compound & symmetry & theory & formation energy [eV per atom] \\
\hline
Ba5Au2N2 & C2/m, #12 & ML-r²SCAN+rVV10 & -0.61 \\
CaThO3 & P1, #1 & ML-r²SCAN & -3.68 \\
MgGa2TiO6 & P1 & ML-r²SCAN & -2.63 \\
Cd2SbBr & Imm2 & ML-r²SCAN+rVV10 & -0.35 \\